Compound  Symmetry  Case  Theory  Ionization potential (IP) [eV]
BaTeSe2  P-421m, No. 113  (201) face  ML-r²SCAN+rVV10  4.8